Surrogate-model predictions

Within ML-predicted r2SCAN+rVV10, CoSn(20-21)/Mg(10-10) is found to have an ideal work of separation (W_sep) of 1.8 J/m^2.

Within ML-predicted r2SCAN+rVV10, HoRh(100)/Nb2Se(001) is found to have an ideal work of separation (W_sep) of 2.5 J/m^2.

FeB(001)/AlInP2(100) [zincblende (110)] was studied in ML-predicted r2SCAN+rVV10 (remark: this method failed a lab check: work of separation), where its ideal work of separation (W_sep) equals 1.9 J/m^2.

IrO2(100)/Nb3B2(110) was studied in ML-predicted r2SCAN+rVV10, where its ideal work of separation (W_sep) equals 5.7 J/m^2.

Within ML-predicted r2SCAN+rVV10, P63/mmc Os(10-11) on Fm-3m TaC(100) is found to have an ideal work of separation (W_sep) of 3.9 J/m^2.

Au(110)/Cu2ZnSiTe4(001) was studied in ML-predicted r2SCAN+rVV10 (remark: this method failed a lab check: work of separation), where its ideal work of separation (W_sep) equals 1.2 J/m^2.

Within ML-predicted r2SCAN+rVV10, TiRu(111)/ScB2(10-11) is found to have an ideal work of separation (W_sep) of 3.6 J/m^2.

AlP(110)/AgCl(110) was studied in ML-predicted r2SCAN+rVV10, where its ideal work of separation (W_sep) equals 1.5 J/m^2.

ScAlN2(110) [wurtzite (10-10)]/RbGeI3(110) was studied in ML-predicted r2SCAN+rVV10, where its ideal work of separation (W_sep) equals 1.2 J/m^2.

Within ML-predicted r2SCAN+rVV10, Si-ended W5Si3-structured W5Si3(110) with a Nb(110) overlayer (remark: this method has passed no lab check, and failed one on pairs that react) is found to have a separation work of 4.2 J/m^2.

Within ML-predicted r2SCAN+rVV10, lithium metasilicate-structured Li2SiO3(100) with an Ag(111) overlayer (remark: this method failed a lab check: a work of adhesion's change between two substrates) is found to have a separation work of 0.4 J/m^2.

Within ML-predicted r2SCAN+rVV10, Fe2B(101)/Sr4P2O(110) (remark: this method failed a lab check: work of separation) is found to have an ideal work of separation (W_sep) of 1.1 J/m^2.

Within ML-predicted r2SCAN+rVV10, Ge2ON2(110)/AsS2(100) is found to have an ideal work of separation (W_sep) of 1 J/m^2.

ScSb(100)/CoB(001) was studied in ML-predicted r2SCAN+rVV10, where its ideal work of separation (W_sep) equals 2.5 J/m^2.

Within ML-predicted r2SCAN+rVV10, Fm-3m Pb(100) on P63/mmc Nb2AlC(0001) is found to have an ideal work of separation (W_sep) of 2.6 J/m^2.

Within ML-predicted r2SCAN+rVV10, C2/m TaAs2(20-1) on Cccm SrGa2Te4(110) (remark: this method failed a lab check: work of separation) is found to have an ideal work of separation (W_sep) of 0.8 J/m^2.